* (012) PdMnMgO4 surface (P1, triclinic): ML-r2SCAN surface energy 1.2 J/m²
* non-crystalline In0.21Ge0.36Se0.43: ML-r2SCAN with HSE06's shift (remark: a learned potential made the glass; this method failed a lab check) predicted Tauc gap 0.5 eV